Machine-learning estimates (not calculations)

Al on Te's site in ZrGeTe4 (Cmc21) was studied in ML-r²SCAN+rVV10 with HSE06 band edges (remark: further charges may be stable), where its (−/0) defect level above the top of the valence band equals 0.4 eV. Cu₄Mo₄O₁₁ (Pbam, no. 55) was studied in ML-r²SCAN+rVV10, where its E_form equals -1.6 eV atom⁻¹. Ba₆SeS₅ (P6₃/m, no. 176) (evaluated at temperature T = 300 K) was studied in ML-r²SCAN+rVV10, where its lattice thermal conductivity without isotope scattering equals 3 W m-1 K-1. Within ML-r2SCAN, Ca₃Y₂₀Mg₁₀Pt₁₅ (P3̄m1, no. 164) is found to have a predicted bandgap energy of 0.0 eV. Within ML-r2SCAN, the dilute limit of Al doping in platinum is found to have an enthalpy of solution from the pure element of -3.0 eV. Within ML-HSE06, Al on Mg's site in MgCd3Se4 (P-43m) (remark: further charges may be stable) is found to have a (0/+) defect level above the top of the valence band of 2.0 eV. a Ta₂Se contact to 1L GaS was studied in ML-r²SCAN+rVV10 with HSE06 band edges (remark: this method failed a lab check), where its E_c − E_F at the interface equals 0.4 eV. Within ML-r²SCAN+rVV10 with HSE06 band edges, monolayer ZrS2 on Cr(110) (remark: this method failed a lab check) is found to have an E_c − E_F at the interface of 0.6 eV. Ag₃₂O₁₆N₁₅HS₈ (P1, no. 1) was studied in ML-r²SCAN and HSE06, where its high-frequency dielectric constant equals 5.4. a-Si–Na–Sr–O (20.1 at.% Si, 11.6 at.% Na, 11.1 at.% Sr and 57.2 at.% O) was studied in ML-r2SCAN (remark: a learned potential made the glass), where its static dielectric constant ε_0 equals 8. Sm2RhAg (Fm-3m) was studied in ML-revTPSS, where its E_form equals -0.5 eV atom⁻¹. Sb_Sn in strontium stannate (Pnma, no. 62) was studied in ML-DD-RSH-CAM (remark: further charges may be stable), where its (0/+) defect level above the top of the valence band equals 4.9 eV. a film of Cu on amorphous HfSiO₄ was studied in ML-r2SCAN (remark: a learned potential made the glass; this method failed a lab check), where its effective metal work function equals 4.3 eV. The (11-20) surface of PdB (P-6m2) was studied in ML-r2SCAN, where its electron work function equals 4.7 eV. Sr2AuP (R-3m) was studied in ML-r²SCAN+rVV10, where its bulk modulus B_0 equals 38 GPa. Within ML-r²SCAN+rVV10, ZrTe₅(010) (Cmcm) deposited on La₄O₄Se₃(110) (Amm2) (remark: this method failed a lab check) is found to have a work of separation of 0.4 J m-2.